According to ML-r2SCAN, amorphous SiO2/HfO2 with a mixed-oxide dipole layer (50% Pr, 50% Zr) (remark: a learned potential made the glass; this method failed a lab check; the HfO2 is largely crystalline) has a threshold shift of -0.373 V.